Approximate values from a learned model (not calculations):

crystal & space group & functional & predicted band gap with spin-orbit coupling [eV] \\
\hline
ThLiRbS₃ & Cmcm & ML-r2SCAN+rVV10 & 3.18 \\